Calculated results with some random noise added

approximate HSE06 gives a defect pair of the O interstitial and substitutional Sn in diamond cubic silicon in Fd-3m an E<sub>b</sub> (Sn<sub>Si</sub> (q = 0) + O<sub>i</sub> (q = 0) → (Sn<sub>Si</sub>-O<sub>i</sub>) (q = 0), > 0 is attractive) of -0.26 eV.